BCuIn4Se8 (P-42m) by ML-r2SCAN+rVV10 → single-crystal elastic constant C66 29.2 GPa
SrLaZnIn3 (Cm) by ML-r²SCAN → single-crystal elastic constant C66 35.5 GPa
CoNi2Re (Cmcm) by ML-r²SCAN → single-crystal elastic constant C66 93.1 GPa
Al3F16Na3V (I41md) by ML-r2SCAN+U → single-crystal elastic constant C66 28.6 GPa
Ir5Ta4Ti (P4/mmm) by ML-r²SCAN → single-crystal elastic constant C66 65.4 GPa
In3Sc3V (P4/m) by ML-r²SCAN → single-crystal elastic constant C66 46.9 GPa
Ge2Se (C2/c) by ML-r²SCAN → single-crystal elastic constant C66 25.8 GPa
B2CaNb2Tb (Pm) by ML-r²SCAN → single-crystal elastic constant C66 63.0 GPa
AlIn4Ta2 (I4/mmm) by ML-r²SCAN → single-crystal elastic constant C66 82.1 GPa
H12MoN4O4Pd (I41/amd) by ML-r2SCAN+rVV10 → single-crystal elastic constant C66 7.8 GPa
Ag2Hf3Ni (P4/mmm) by ML-r²SCAN → single-crystal elastic constant C66 40.6 GPa
InRuSn (P4/nmm) by ML-r²SCAN → single-crystal elastic constant C66 74.1 GPa
MgAlCrO4 (P4122) by ML-r2SCAN+U and HSE06 → single-crystal elastic constant C66 68.0 GPa
Dy2MgO14S2Te2 (P-1) by ML-r²SCAN → single-crystal elastic constant C66 32.5 GPa
InO4ScTl6 (Immm) by ML-r²SCAN → single-crystal elastic constant C66 15.5 GPa
Cu2NiPt3 (P4/mmm) by ML-r²SCAN → single-crystal elastic constant C66 64.9 GPa
CsNdO12P4 (C2/c) by ML-r²SCAN → single-crystal elastic constant C66 27.0 GPa
Y2WCo2 (Immm) by ML-r²SCAN → single-crystal elastic constant C66 49.6 GPa
AgGe2Y2 (C2/m) by ML-r²SCAN → single-crystal elastic constant C66 53.2 GPa
S2Sr3Te2 (C2/m) by ML-r²SCAN → single-crystal elastic constant C66 20.6 GPa
Ag3In4V (P4/mmm) by ML-r²SCAN → single-crystal elastic constant C66 28.9 GPa
AsGa3La2Pt4 (P-4m2) by ML-r²SCAN → single-crystal elastic constant C66 1.0 GPa
Ca2In12MoWO24 (P-1) by ML-r2SCAN+U → single-crystal elastic constant C66 60.1 GPa
Pr10N4Br15 (P-1) by ML-r2SCAN+rVV10 → single-crystal elastic constant C66 16.0 GPa
RhCuIrZn (I-4m2) by ML-r²SCAN → single-crystal elastic constant C66 95.6 GPa
Ag3BiP2S8 (C2/c) by ML-r²SCAN → single-crystal elastic constant C66 12.8 GPa
BeSb4Zr2 (P-4m2) by ML-r2SCAN+rVV10 → single-crystal elastic constant C66 76.5 GPa
Co2Ni (C2/m) by ML-r²SCAN → single-crystal elastic constant C66 108.0 GPa
F3FrLi (I4/mcm) by ML-r²SCAN → single-crystal elastic constant C66 19.4 GPa
F2N4NbSn5 (Amm2) by ML-r²SCAN → single-crystal elastic constant C66 40.5 GPa
AgPtSr2 (P21/m) by ML-r²SCAN → single-crystal elastic constant C66 24.2 GPa
GeLiS2Te2Th (P-1) by ML-r²SCAN → single-crystal elastic constant C66 17.6 GPa